Surrogate-model predictions

Compound	Method	Remark	W_sep [J m⁻²]
tetragonal Zr₅Te₄(110)/tetragonal LaCuOS(001)	surrogate r2SCAN+rVV10	this method failed a lab check: work of separation	1.3
1T'-MoTe₂(001)/orthorhombic KAuO₂(001)	surrogate r2SCAN+rVV10	this method failed a lab check: work of separation	0.3
hexagonal Mo₂GaC(0001)/fcc Ni(110)	surrogate r2SCAN+rVV10	-	5
Fm-3m Cu(111) on Pnma SrZnO2(001)	surrogate r2SCAN+rVV10	this method failed a lab check: work of separation	1.4
bcc V(111)/NaCl-type ThGe(100)	surrogate r2SCAN+rVV10	-	2.8
Fm-3m Cs2PbCl6(111) on P-62m CaAgP(10-10)	surrogate r2SCAN+rVV10	-	1.6
Cmcm ScGe(001) on I4/mmm RbAgO(101)	surrogate r2SCAN+rVV10	this method failed a lab check: work of separation	1.4
L12 VIr₃(111)/tetragonal MgF₂(101)	surrogate r2SCAN+rVV10	this method failed a lab check: work of separation	1.1
hexagonal Mg(0001)/tetragonal Hf₃Te₂(001)	surrogate r2SCAN+rVV10	-	0.5
C40 TaGe₂(0001)/hexagonal Co(0001)	surrogate r2SCAN+rVV10	-	3.8
monoclinic YTaO₄(001)/orthorhombic SrZrO₃(010)	surrogate r2SCAN+rVV10	-	1.3
fcc Rh(100)/cubic Fe₄N(100)	surrogate r2SCAN+rVV10	-	6.6